Surrogate-model predictions

formula  space group  system  theory  remark  result
monoclinic ZrO2  P21/c  nearest-neighbour configuration of a single Nb atom replacing Zr and the Ta-on-Zr substitution  estimated HSE06  shallow levels aren't counted  (+2/+1) level measured from the valence band maximum 3.63 eV
monoclinic HfO2  P21/c  interstitial O atom adjacent to Mn on the Hf sublattice  ML-predicted HSE06  -  neutral complex dissociation energy 0.51 eV
InGaZnO4  -  Co in interstitial configuration in charge state +3, ordered crystalline  ML-predicted r2SCAN  -  hopping barrier for long-range diffusion 1.16 eV
HfZrO4  Pc  nearest-neighbor pair of magnesium on the hafnium site and an As_O substitution, an ordered alloy  ML-HSE06  -  binding energy of the +3 complex 3.54 eV
θ-Al2O3  -  Si on Al's site next to Si on O's site  ML-HSE06  -  energy gain upon Si_Al(+1) + Si_O(+2) → Si_Al–Si_O(+3) -0.28 eV
Si  Fd-3m  Al migration by the interstitial mechanism, diamond-cubic, charge 0  ML-r2SCAN  -  migration barrier 1.33 eV
α-quartz SiO2  -  N(O) diffusing via V(O) with charge +3  ML-predicted r2SCAN  -  activation energy for migration 3.36 eV
hexagonal La2O3  P-3m1  Zr on La's site next to interstitial vanadium (V, which isn't a vacancy)  ML-HSE06  -  complex binding energy (positive = bound) for Fermi level in the middle of the gap 0.38 eV
4H-silicon carbide  P6$_3$mc  interstitial vanadium diffusion, q = 0  surrogate HSE06  -  migration barrier 2.72 eV
zincite (ZnO)  -  nearest-neighbor pair of a H interstitial and Be on the Zn site  ML-estimated HSE06  -  binding energy with pair and constituents neutral 0.42 eV
fluorite CaF2  -  Te on F's site next to a vacancy of Ca  surrogate HSE06  shallow levels aren't counted  ε(0/-1) above the valence band maximum 3.43 eV
bixbyite In2O3  Ia-3  Zr occupying one In site directly beside substitutional Ni on the In site  surrogate HSE06  -  binding energy of the 0 complex 0.43 eV
wurtzite GaN  -  complex of phosphorus substituting for nitrogen and an extra, interstitial cobalt atom  ML-estimated HSE06  -  fixed-charge binding energy (q = +2) 0.29 eV
2H-MoS2  P63/mmc  single Na interstitial directly beside one Mn atom in an interstitial position  ML-predicted HSE06  -  association energy for Mn_i(0) + Na_i(+1) + e⁻ → Mn_i–Na_i(0) 0.13 eV
β-Si3N4  P63/m  Ga substituting for Si paired with substitutional K on the Si site at nearest-neighbour distance  ML-predicted HSE06  -  energy gain upon Ga_Si(-1) + K_Si(-3) → Ga_Si–K_Si(-4) -1.65 eV
rutile GeO2  P42/mnm  nearest-neighbour pair of the Sc_Ge substitutional defect and the Hf_Ge substitutional defect  ML-estimated HSE06  shallow levels aren't counted  +1/0 level below the conduction band minimum 3.55 eV
zinc-blende GaAs  -  first-neighbour pair formed by a single Te atom replacing As and Mo on the Ga sublattice  ML-predicted HSE06  shallow levels aren't counted  location of ε(+2/+1) above the valence band edge 0.37 eV
Sc2O3  -  interstitial Ni atoms in the +1 charge state, bixbyite  ML-predicted HSE06  -  diffusion barrier 1.07 eV
zinc-blende BAs  -  complex of Na in place of one B atom and a missing B atom  ML-HSE06  shallow levels aren't counted  -2/-3 ionization level above the VBM 1.72 eV
rhombohedral LaAlO3  -  Fe replacing a La atom paired with La in place of one O atom  ML-predicted HSE06  shallow levels aren't counted  (-1/-2) level measured from the valence band maximum 4.77 eV
anatase TiO2  -  Al on Ti's site next to Te on O's site  ML-predicted HSE06  -  binding energy for Al_Ti(-1) + Te_O(+4) → Al_Ti–Te_O(+3) 1.4 eV
HfSiO4  I41/amd  Zn on Si's site next to interstitial Na  ML-HSE06  shallow levels aren't counted  transition level above valence band (0/-1) 1.29 eV
Y3Al5O12  Ia-3d  mobile interstitial In in charge state +1, garnet  ML-estimated r2SCAN  -  migration barrier 0.72 eV
wurtzite AlN  -  one Si atom in place of a host Al atom next to a single Cr interstitial  surrogate HSE06  -  energy released by the reaction Si_Al(+1) + Cr_i(-1) → Si_Al–Cr_i(0) 1.17 eV